Estimated by a model fitted to DFT

Task: estimate the ML-predicted HSE06 result for Ta on Hf's site next to W on Hf's site in HfO2 (Pca21) (remark: shallow levels aren't counted).
Answer: transition level above valence band (-1/-3) 5.05 eV

Task: estimate the estimated HSE06 result for a pair made of carbon-site zirconium and carbon-site chlorine in 4H-carborundum (P6_3mc) (remark: shallow levels aren't counted).
Answer: transition level above valence band (+3/+2) 1.79 eV

Task: estimate the estimated HSE06 result for a pair made of oxygen-site sulfur and oxygen-site nitrogen in α-aluminum(III) oxide (remark: shallow levels aren't counted).
Answer: transition level above valence band (+1/0) 2.77 eV